1. In0.1875Al0.0625Ga0.75As/Hg0.4375Mg0.5625S heterostructure, pseudomorphic on In0.375Al0.625As(001): ML-HSE06 with spin–orbit coupling (remark: this method failed a lab check) hole barrier from the first layer into the second 1.40 eV
2. Si0.9375Sn0.0625/Si0.6875Ge0.3125 heterostructure, pseudomorphic on Si(001): ML-HSE06 with spin–orbit coupling (remark: this method failed a lab check) hole barrier from the first layer into the second -0.07 eV
3. GaAs0.9375P0.0625/AlAs0.5P0.5 on GaP(001): ML-HSE06 with spin–orbit coupling (remark: this method failed a lab check) hole barrier from the first layer into the second 0.90 eV
4. CdS/InP0.75Sb0.25 heterostructure, pseudomorphic on In0.875Al0.125As(001): ML-HSE06 with spin–orbit coupling (remark: this method failed a lab check) hole barrier from the first layer into the second -1.27 eV